Estimates, from a fitted model

# ML-estimated atomic volume [Å³]; ML-estimated Debye temperature Θ_D [K]; ML-estimated energy of formation [eV/atom]
Cu$_{0.9}$Pd$_{0.1}$ (#225): 12.14 327 -0.06
Gd$_2$Cd$_3$Ga$_{18}$: 19.44 254 -0.24
CaCd2Rh4 (I4/mmm): 17.35 280 -0.23
CaZnBi$_2$: 27.6 170 -0.50
CdIn$_{0.9}$Ga$_{0.1}$AlSe$_4$: 26.8 212 -0.83
Ce$_6$Ni$_{17}$Pd$_6$: 14.85 302 -0.46
ZnCrF$_5$: 12.12 438 -2.83
F$_{10}$WAl$_2$S$_3$N$_2$O: 15.66 252 -2.12
ZnH$_8$N$_2$Cl$_2$O$_2$ (#46): 10.11 350 -0.86
NaBa3HfO6: 16.89 318 -3.11
AuSe$_3$O$_9$F$_3$ (#14): 15.07 195 -0.82
Sr$_5$Sn$_2$P$_6$: 27.0 293 -1.00
Ca$_2$LaSbO$_6$: 13.79 471 -3.00
Sr$_3$K$_2$Mn$_2$V$_6$O$_{21}$: 14.71 353 -2.64
NaH4C5SNO3: 11.21 296 -0.53
K$_4$Ta$_2$H$_7$P$_4$O$_{18}$: 13.13 314 -2.19
Ba$_2$YIrSe$_6$: 26.7 199 -1.53
SbAs$_9$C$_6$Cl$_{12}$O$_{16}$: 20.1 185 -0.98
TiAg2B2I8Cl4: 33.3 107 -0.65
AgBe2BO3F2: 10.86 410 -2.64
Eu$_2$C(OCl)$_2$: 19.85 233 -2.54
Ba$_2$Li$_3$B$_6$O$_{12}$F: 11.03 449 -2.89
La$_3$TaS$_3$O$_4$: 18.23 327 -3.08
Li$_3$LaBr$_6$: 26.0 199 -2.02
Na$_6$Ge$_2$O$_7$: 13.83 419 -2.03
GaZnBr$_4$: 30.9 141 -1.10
Nd$_2$Ta$_2$O$_7$Cl$_2$: 14.72 355 -3.31
NiGeN$_2$: 10.12 584 -0.08
Rb2AgCe0.08Sb0.92Br6: 34.9 141 -1.22
RbMg$_2$H$_7$Fe: 11.41 436 -0.31
K2Pd12As7: 17.13 228 -0.48
Zn$_4$P$_2$O$_7$: 13.14 351 -2.12